These calculated values have been blurred a little, so none is exact

Q: What does approximate HSE06 give for Ge on Zr's site next to a vacancy of Zr in monoclinic ZrO2 (remark: the host may rearrange around Ge_Zr–v_Zr(-2); Ge_Zr–v_Zr(-4) may not be converged)?
A: The position of the -2/-4 level above the VBM is 1.69 eV.

Task: estimate the approximate HSE06 result for the La_Hf-Si_Hf pair in polar orthorhombic HfO2.
Answer: energy of the 0/-1 transition below the conduction band bottom 5.16 eV